Q: What does ML-DFT (r2SCAN) give for intermetallic FeIrPd2 [P4/mmm, #123]?
A: The reflectivity at the dip wavelength is 65.7 %.